Rough figures, taken from calculations and perturbed at random.

For the Si0.5Ge0.5/Ge(001) interface containing Cl interstitials (0.78×10¹⁴ per cm²) (remark: the alloy is an ordered stand-in), the approximate r2SCAN E_seg (from bulk Ge) is about -0.2 eV.
The approximate r2SCAN energy of segregation to the interface from within In0.25Ga0.75N for interstitial Cu at the In0.25Ga0.75N/GaN(0001) interface (2.85×10¹⁴ per cm²) is about 0.06 eV.
According to approximate r2SCAN, the energy of segregation to the interface from within Si0.75Ge0.25 for arsenic substituted for germanium or silicon at the interface of Si0.75Ge0.25 grown on Si(001) (1.69×10¹⁴ per cm²) (remark: the alloy is an ordered stand-in) equals -0.03 eV.
The energy of segregation to the interface from within InP that approximate HSE06 assigns to Sb replacing As or P at the interface of In0.5Ga0.5As grown on InP(001) (1.43×10¹⁴ per cm²) is about -0.07 eV.
Approximate HSE06 | Sn in place of Al or Ga at the interface of Al0.5Ga0.5As on GaAs(001) (1.56×10¹⁴ per cm²) | energy of segregation to the interface from within Al0.5Ga0.5As | about 0.04 eV
According to approximate HSE06, the E_seg (from bulk Si) for interstitial Na at the Ge/Si(111) interface (1.95×10¹⁴ per cm²) equals -0.23 eV.
If approximate HSE06 is used for the Si-on-Si0.75Ge0.25(001) heterojunction with Se incorporated on an interfacial Ge or Si lattice site (1.66×10¹⁴ per cm²) (remark: the alloy is an ordered stand-in), the resulting E_seg (from bulk Si) is about -0.1 eV.
Modelling gallium substituted for germanium or silicon at the interface of Si0.5Ge0.5 grown on Si(110) (0.6×10¹⁴ per cm²) (remark: the alloy is an ordered stand-in) with approximate r2SCAN, one finds that the E_seg (from bulk Si) is -0.25 eV.
Next is Ge on (110) Si with Ga substitution for either Ge or Si at the interface (1.59×10¹⁴ per cm²), where approximate HSE06 puts the E_seg (from bulk Si) at about -0.5 eV.
At the approximate r2SCAN level, the energy of segregation to the interface from within AlAs for B replacing Al or Ga at the interface of AlAs grown on GaAs(001) (1.56×10¹⁴ per cm²) is about -0.1 eV.
[approximate r2SCAN] The energy of segregation to the interface from within GaN for Al replacing Ga or In at the interface of In0.25Ga0.75N grown on GaN(0001) (0.71×10¹⁴ per cm²) is about -0.09 eV.
The E_seg (from bulk Si) that approximate r2SCAN assigns to the Si-on-Si0.75Ge0.25(001) heterojunction with Al incorporated on an interfacial Ge or Si lattice site (0.83×10¹⁴ per cm²) (remark: the alloy is an ordered stand-in) is -0.20 eV.
